At the ML-r²SCAN shifted to the HSE06 gap level, cubic K4MgU3O12 (Im-3m) shows an ideal PCE at 0.5 μm absorber thickness (direct transitions only) of 0.0 %.
At the ML-r²SCAN+rVV10 with HSE06 band edges level, C on As's site in CsCd4As3 (P4/mmm) (remark: further charges may be stable) shows a (0/-) level's depth below the conduction band minimum of 0.63 eV.
At the ML-DFT-r2SCAN level, tetragonal BaNi2P8 (I4/mmm) shows an atomic volume of 18.2 A^3/atom.
According to ML-DFT-r2SCAN, monoclinic Zn4GaInAs2Se4 (P2) has a magnetic moment of 0.000 Bohr magnetons per atom.
According to ML-DFT-r2SCAN, a (11-20)-oriented rhombohedral CaAl2SnO6 surface (R3) (from the bulk band edges) has an EA of 3.32 eV.
According to ML-DFT-r2SCAN, tetragonal MoH2Zn (P4/mmm) has a stiffness matrix element C12 of 106 GPa.
According to ML-r²SCAN+rVV10, AlGa2Bi3Se6 (P21/m) has a quasi-static Q_LSPR (−ε1/ε2) at 633 nm of 0.00.
At the ML-DFT-r2SCAN level, Sr3Fe2RuAu9 (P63/mmc) shows a product of bulk resistivity and mean free path (ρ0λ) along the optimal axis of 27.1 ×10⁻¹⁶ Ω m².
According to ML-r²SCAN shifted to the HSE06 gap, tetragonal FeAl2Se4 (P-42m) has a long-wavelength limit of the optical refractive index n∞ of 2.29.
According to ML-r²SCAN+rVV10, rhombohedral Ni3Ag3Ge3Te16Pd3 (R-3m) has a CIELAB lightness of 78.1.
At the ML-DFT-r2SCAN level, monoclinic Rb3Na3Hg2F12 (P2_1/c) shows a predicted Eg (direct) of 0.37 eV.
At the ML-DFT-HSE06 level, Be4Ga3B3O13 (P-43n) shows a predicted Eg (direct) of 6.47 eV.
According to ML-DFT-r2SCAN, Ca4PtO6 (R-3c) (at 300 K) has a wavenumber below which vibrational modes carry 90% of the heat current of 237 cm-1.
At the ML-r²SCAN+rVV10 shifted to the HSE06 gap level, Ag3PaGe2S6 (C2/m) shows a long-wavelength limit of the optical refractive index n∞ of 3.11.
At the ML-DFT-HSE06 level, tetragonal AgCd2GaSe4 (I-42m) shows a predicted Eg (direct) of 1.48 eV.
According to ML-DFT-r2SCAN, L21 NdAg2In has an electronic DOS g(EF) of 0.325 per eV per atom.
At the ML-r²SCAN+rVV10 level, triclinic C16H12N2SeO8S4 (P-1) shows a density-of-states mass md* for holes of 6.8 m0.
At the ML-DFT-r2SCAN level, tetragonal Pd2ScF8 (P-4n2) shows a stiffness matrix element C12 of 52 GPa.
According to ML-r²SCAN+rVV10, tetragonal CuGaSe2 (110) grown on rhombohedral Bi2Te3 (0001) has an interfacial dipole shift of 0.33 eV.
At the ML-DFT-r2SCAN level, monoclinic Y7Mg7Co7PdSe23 (C2/m) (at 300 K) shows a heat capacity at constant volume (Cv) of 1.80 MJ/(m³ K).
At the ML-DFT-r2SCAN level, monoclinic Tc2CuRhO4 (P2/m) shows a logarithmic derivative of the magnetic moment with respect to volume of 1.93.
According to ML-r²SCAN+rVV10, monoclinic K2LaUS4 (P2/m) has an energy offset ΔE to the next same-spin valence band of 0.041 eV.
According to ML-DFT-r2SCAN, monoclinic Cs2Cr2Pd7 (C2/c) has a widest gap in the phonon density of states of 19 cm-1.
According to ML-DFT-r2SCAN, rhombohedral Sc2Fe9Sn8 (R-3m) has a longitudinal speed of sound of 4.76 km s⁻¹.
At the ML-r²SCAN+rVV10 level, tetragonal CsNaZn2P2 (P4mm) shows a hole eff. mass (c direction) of 9.0 m0.
According to ML-DFT-r2SCAN, monoclinic Pd8Ge2Se (C2/m) has a CIELAB lightness of 77.7.
At the ML-DFT-r2SCAN level, tetragonal SrY5Ga4Fe3Ni2 (P4/nmm) shows a vt of 2.41 km s⁻¹.
At the ML-r²SCAN+rVV10 level, monoclinic RbCuScSe3 (P2_1/m) shows a longitudinal speed of sound of 3.44 km s⁻¹.
According to ML-r²SCAN+rVV10, orthorhombic Na2PtO2 (011) grown on cubic Si (100), lattice match 3 has an interfacial dipole shift of -3.12 eV.
At the ML-DFT-r2SCAN level, rhombohedral SrLa2Pt9 (R-3m) shows a solar absorptance at zero transmittance of 40.0 %.
According to ML-r²SCAN shifted to the HSE06 gap, Cs3RbZn2Sn2 (Pm) has a birefringence in the long-wavelength limit of 0.57.
According to ML-r²SCAN+U+rVV10 shifted to the HSE06 gap, monoclinic RbK2PuBr6 (P2_1/c) has a birefringence at 589 nm of 0.0095.